Estimated by a model fitted to DFT

Within surrogate r²SCAN+rVV10, SrHfO3(010) with a FeAs2(101) overlayer is found to have a work of separation (WoS) of 1.03 J/m2.
P4/mmm CuAu(110) on P21/m V2O5(001) was studied in surrogate r²SCAN+rVV10 (remark: this method failed a lab check: work of separation), where its work of separation (WoS) equals 0.89 J/m2.
Pt(110) with a CoGa(110) overlayer was studied in surrogate r²SCAN+rVV10, where its work of separation (WoS) equals 4.25 J/m2.
Within surrogate r²SCAN+rVV10, Im-3m K(100) on P-1 HfZrO4(101) [baddeleyite (-101)] (remark: this method failed a lab check: work of separation) is found to have a work of separation (WoS) of 0.72 J/m2.
Within surrogate r²SCAN+rVV10, Fm-3m Au(111) on Fm-3m Ag(100) is found to have a work of separation (WoS) of 2.27 J/m2.
Cu3Sn(100) with a Pd(111) overlayer was studied in surrogate r²SCAN+rVV10, where its work of separation (WoS) equals 3.82 J/m2.
Within surrogate r²SCAN+rVV10, I4/mmm In(001) on F-43m YNiSb(110) (remark: this method failed a lab check: work of separation) is found to have a work of separation (WoS) of 1.54 J/m2.
Ba2ZnO3(001) with a WSe2(0001) overlayer was studied in surrogate r²SCAN+rVV10, where its work of separation (WoS) equals 0.39 J/m2.